ML-r²SCAN gives the (010) surface of Hf5VC6 in C2/m a work function of 3.63 eV.
ML-r²SCAN+D4 gives Po2S in P4/nmm a B0 of 39.4 GPa.